Approximate values from a learned model for known or invented materials:

Q: What does ML-r2SCAN+rVV10 give for Ti8C5 (01-12) grown on LiGa (110), coincidence cell 3?
A: The contact potential is -0.2 eV.

Q: What does ML-r2SCAN+rVV10 give for Ta2C (0001) grown on Hf3Ge (100)?
A: The contact potential is 1.3 eV.

Q: What does ML-r2SCAN+rVV10 give for CoPt (101) grown on TbZn (111)?
A: The contact potential is 1.9 eV.

Q: What does ML-r2SCAN+rVV10 give for Ti6O (10-10) grown on TiAl (110)?
A: The contact potential is -0.8 eV.

Task: estimate the ML-r2SCAN+rVV10 result for Mg (0001) grown on Nb4O5 (100).
Answer: contact potential -0.3 eV

Task: estimate the ML-r2SCAN+rVV10 result for Li (110) grown on YAg (110).
Answer: contact potential -0.2 eV

Task: estimate the ML-r2SCAN+rVV10 result for Ti (0001) grown on NiB (010).
Answer: contact potential -0.5 eV

Task: estimate the ML-r2SCAN+rVV10 result for LaS (100) grown on Ti5Al2C3 (0001).
Answer: contact potential -2.7 eV

Task: estimate the ML-r2SCAN+rVV10 result for I4/mmm In(001) on I4/mcm Cr5B3(101).
Answer: contact potential -0.7 eV

Task: estimate the ML-r2SCAN+rVV10 result for I4/mmm Mn2Au(001) on Fm-3m Pd(111), fit 2.
Answer: contact potential -1.4 eV

Q: What does ML-r2SCAN+rVV10 give for TiAlN2 (001) [rock salt (100)] grown on CoPt (001)?
A: The contact potential is -3.3 eV.

Task: estimate the ML-r2SCAN+rVV10 result for Pd4Se (001) grown on CS2 (20-1) (C2/m).
Answer: contact potential 0.0 eV

Q: What does ML-r2SCAN+rVV10 give for V (100) grown on hexagonal Co (0001)?
A: The contact potential is -1.2 eV.

Q: What does ML-r2SCAN+rVV10 give for PtSn (10-10) grown on TiO (20-1)?
A: The contact potential is 1.7 eV.

Q: What does ML-r2SCAN+rVV10 give for Sn (101) grown on Y2BiO2 (001)?
A: The contact potential is 0.1 eV.

Task: estimate the ML-r2SCAN+rVV10 result for Ni3Ge (111) grown on Mg (0001).
Answer: contact potential 1.2 eV

Q: What does ML-r2SCAN+rVV10 give for Im-3m Mo(111) on P63/mmc CrSb(10-10)?
A: The contact potential is -0.9 eV.

Q: What does ML-r2SCAN+rVV10 give for tetragonal YSi2 (001) grown on TiSi2 (111) (Fddd)?
A: The contact potential is 0.0 eV.

Q: What does ML-r2SCAN+rVV10 give for NiAs (10-10) grown on Cu3Ge (001)?
A: The contact potential is 0.4 eV.

Q: What does ML-r2SCAN+rVV10 give for TaNi2 (001) grown on TiAl (110)?
A: The contact potential is 1.0 eV.

Task: estimate the ML-r2SCAN+rVV10 result for Re (0001) grown on Nb3Au (111).
Answer: contact potential 1.0 eV

Q: What does ML-r2SCAN+rVV10 give for ZrSi (010) grown on Y3Ge4 (001)?
A: The contact potential is 0.9 eV.

Task: estimate the ML-r2SCAN+rVV10 result for P63/mmc Sm(0001) on I4/mmm ZrAl3(001).
Answer: contact potential -0.9 eV

Task: estimate the ML-r2SCAN+rVV10 result for Na (110) grown on Be (0001).
Answer: contact potential -2.5 eV

Task: estimate the ML-r2SCAN+rVV10 result for Pnma Co2Si(001) on P-6m2 ZrTe(10-10).
Answer: contact potential 0.2 eV

Q: What does ML-r2SCAN+rVV10 give for YB6 (111) grown on Cu (111), coincidence cell 2?
A: The contact potential is -0.7 eV.

Q: What does ML-r2SCAN+rVV10 give for body-centered cubic W (100) grown on NiAl (110)?
A: The contact potential is -0.5 eV.

Q: What does ML-r2SCAN+rVV10 give for Pr (0001) grown on TiRu (100)?
A: The contact potential is -0.7 eV.

Task: estimate the ML-r2SCAN+rVV10 result for Na (111) grown on NiGe (001).
Answer: contact potential -2.0 eV

Task: estimate the ML-r2SCAN+rVV10 result for P63/mmc V2GaC(0001) on P63/mmc RhTe(10-10).
Answer: contact potential 0.1 eV

Q: What does ML-r2SCAN+rVV10 give for Ni3S2 (01-12) grown on HfTe2 (0001)?
A: The contact potential is 0.0 eV.

Task: estimate the ML-r2SCAN+rVV10 result for tetragonal MoO2 (100) grown on Sn (100).
Answer: contact potential 2.0 eV